Estimated by a model fitted to DFT

rhombohedral PtTe(0001)/cubic CeO$_{2}$(111) interface; estimated r2SCAN+rVV10 (remark: this method failed a lab check: work of separation); work of separation: 0.59 J/m²
P63/mmc RhTe(10-10) on F-43m GaAs(110); estimated r2SCAN+rVV10 (remark: this method failed a lab check: work of separation); work of separation: 1.11 J/m²
hexagonal AlB$_{2}$(0001)/cubic HfB$_{12}$(111) interface; estimated r2SCAN+rVV10; work of separation: 4.87 J/m²
tetragonal Zr$_{5}$Te$_{4}$(110)/orthorhombic ScGe$_{2}$(010) interface; estimated r2SCAN+rVV10; work of separation: 1.51 J/m²
cubic TiRu(100)/tetragonal CdSnAs$_{2}$(100) interface; estimated r2SCAN+rVV10 (remark: this method failed a lab check: work of separation); work of separation: 2.79 J/m²
tetragonal Nb$_{5}$Ge$_{3}$(110)/trigonal GeO$_{2}$(10-11) interface; estimated r2SCAN+rVV10 (remark: this method failed a lab check: work of separation); work of separation: 2.66 J/m²
tetragonal PdHg(101)/rhombohedral KHoS$_{2}$(10-14) interface; estimated r2SCAN+rVV10 (remark: this method failed a lab check: work of separation); work of separation: 0.82 J/m²
cubic InTe(111)/trigonal Sc$_{2}$C(0001) interface; estimated r2SCAN+rVV10; work of separation: 2.47 J/m²
cubic TiRu(111)/orthorhombic Cd$_{2}$GeAs$_{4}$(100) interface; estimated r2SCAN+rVV10 (remark: this method failed a lab check: work of separation); work of separation: 3.13 J/m²
P-3m1 CaMg2Bi2(0001) on Cmc21 Mg2PN3(100); estimated r2SCAN+rVV10; work of separation: 0.89 J/m²
cubic V$_{3}$Sn(100)/hexagonal Tb(10-11) interface; estimated r2SCAN+rVV10; work of separation: 2.94 J/m²
cubic Co$_{2}$MnSi(211)/hexagonal LaCu$_{2}$(10-11) interface; estimated r2SCAN+rVV10; work of separation: 3.09 J/m²
orthorhombic MgGeN$_{2}$(010)/cubic MgO(100) interface; estimated r2SCAN+rVV10; work of separation: 0.87 J/m²
Pd(111) bonded to VSi-terminated V$_{3}$Si(001) (A15 structure); estimated r2SCAN+rVV10 (remark: this method has passed no lab check, and failed one on pairs that react); work of separation: 4.95 J/m²
cubic InTe(111)/cubic Cu$_{3}$Au(110) interface; estimated r2SCAN+rVV10; work of separation: 1.8 J/m²
orthorhombic Cu$_{3}$Al(001)/orthorhombic MgSiN$_{2}$(120) interface; estimated r2SCAN+rVV10 (remark: this method failed a lab check: work of separation); work of separation: 2.45 J/m²